A fitted model's guesses for possibly hypothetical materials.

With ML-r2SCAN, we obtain for As15Cr7Sc9Si (C2, no. 5) a unscreened plasma energy of free electrons of 1.92 eV.